Estimates for ideal, clean interfaces

Within ML-predicted r2SCAN+rVV10, P-6m2 ZrTe(10-11)/P4/mbm YB$_4$(100) is found to have an ideal work of separation (W$_{sep}$) of 2.47 J/m². Within ML-predicted r2SCAN+rVV10, I4/mmm Pt2Si(100) on I41/amd Mo2N(001) is found to have an ideal work of separation (W$_{sep}$) of 2.91 J/m². P63/mmc Ti2AlN(0001) on P4/nmm BiOBr(001) was studied in ML-predicted r2SCAN+rVV10 (remark: this method failed a lab check: work of separation), where its ideal work of separation (W$_{sep}$) equals 1.56 J/m². Within ML-predicted r2SCAN+rVV10, Cmcm Ta$_3$N$_5$(001)/Cmc2$_1$ Gd$_3$GaO$_6$(110) is found to have an ideal work of separation (W$_{sep}$) of 1.5 J/m². Within ML-predicted r2SCAN+rVV10, Fm-3m HfB$_{12}$(110)/Fd-3m C(100) (remark: this method failed a lab check: work of separation) is found to have an ideal work of separation (W$_{sep}$) of 6.05 J/m². Pm-3m AuZn(110)/Fd-3m C(110) was studied in ML-predicted r2SCAN+rVV10 (remark: this method failed a lab check: work of separation), where its ideal work of separation (W$_{sep}$) equals 2.09 J/m². Within ML-predicted r2SCAN+rVV10, a film of Ga(010) on Mo$_2$N(101) (remark: this method has passed no lab check, and failed one on pairs that react) is found to have a separation work of 2.7 J/m². Within ML-predicted r2SCAN+rVV10, P-6m2 TaN(10-10)/Fm-3m SnF$_3$(110) (remark: this method failed a lab check: work of separation) is found to have an ideal work of separation (W$_{sep}$) of 1.05 J/m². Within ML-predicted r2SCAN+rVV10, Fm-3m ThSe(100)/Pnma LaYO$_3$(001) (remark: this method failed a lab check: work of separation) is found to have an ideal work of separation (W$_{sep}$) of 1.18 J/m². Fd-3m LaMg$_2$(100)/P6$_3$/mmc Lu(10-11) was studied in ML-predicted r2SCAN+rVV10, where its ideal work of separation (W$_{sep}$) equals 2.02 J/m². Within ML-predicted r2SCAN+rVV10, C2/m Ni3Sn4(100) on Pm-3m AuZn(111) is found to have an ideal work of separation (W$_{sep}$) of 2.54 J/m². Within ML-predicted r2SCAN+rVV10, Pnnm PtO2(010) on R-3c GaBO3(10-11) is found to have an ideal work of separation (W$_{sep}$) of 1.08 J/m². Within ML-predicted r2SCAN+rVV10, Pm-3n Mo$_3$Ge(100)/R-3m CuCrO$_2$(1-102) (remark: this method failed a lab check: work of separation) is found to have an ideal work of separation (W$_{sep}$) of 1.9 J/m². Fd-3m MgAl$_2$O$_4$(111)/Pnma K$_2$SO$_4$(100) was studied in ML-predicted r2SCAN+rVV10, where its ideal work of separation (W$_{sep}$) equals 1.59 J/m². Within ML-predicted r2SCAN+rVV10, I4/mcm Hf$_2$Ge(101)/P6$_3$/mmc Tc(0001) is found to have an ideal work of separation (W$_{sep}$) of 3.98 J/m². Within ML-predicted r2SCAN+rVV10, P-6m2 MoP(10-11) on Fddd TiSi2(001) is found to have an ideal work of separation (W$_{sep}$) of 3.97 J/m².